Rough figures, taken from calculations and perturbed at random.

The entry for a vacant S site next to the H interstitial (Va_S–Hᵢ) in zincblende ZnS (F4̄3m) records the approximate HSE06 metastable (3+/2+) defect level below the bottom of the conduction band as about 1.49 eV.
The short answer is that the approximate r2SCAN+rVV10 with HSE06 band edges Schottky barrier height for holes for a marcasite-type CuSe₂ (010) contact to monoclinic Ta₂O₅ (100) (remark: this method failed a lab check: a barrier's change between two metals on one substrate) is 3.4 eV.
The value we adopt for the approximate r²SCAN binding energy of the complex (positive means attraction) for C_Si× + Hᵢ′ ⇌ (C_Si–Hᵢ)′ of C on Si's site next to interstitial H in diamond cubic Si (Fd-3m) is 1.0 eV.
The entry for C replacing P next to the H interstitial (C_P–Hᵢ) in InP records the approximate HSE06 binding energy of the complex (positive means attraction) for neutral pair from neutral constituents as about 2.71 eV.
The partition energy ΔE_part (Si₀.₅Ge₀.₅ − Si) that approximate r²SCAN assigns to P replacing Ge or Si at the interface between Si₀.₅Ge₀.₅ and the Si(111) substrate (1.95×10¹⁴ atoms/cm²) (remark: the alloy is an ordered stand-in) is 0.12 eV.
As for the cubic Cs₂PbCl₆ (100)/rhombohedral Ga₂O₃ (011̄2) interface, the valence band offset of Cs₂PbCl₆ with respect to Ga₂O₃ with approximate r2SCAN+rVV10 with HSE06 band edges comes out at -0.25 eV.
For Ge on Ga's site next to a vacancy of Ga in wurtzite GaN (P63mc), approximate HSE06 gives the binding energy of the complex (positive means attraction) for neutral pair from neutral constituents as 2.3 eV.
When sample 14 of silicon contacted by amorphous Ti₀.₅₀Si₀.₅₀ with the Si atom at site 3 of plane 1 (adjacent to 4 Ti and 2 Si) replaced by Se is treated with approximate HSE06 + spin-orbit coupling, the electron Schottky barrier shift ΔφBn is about -0.03 eV.
